Approximate values from a learned model for known or invented materials:

1. La2Ag3Ga2 (space group C2/m): ML-r2SCAN meta-GGA enthalpy of formation -0.41 eV per atom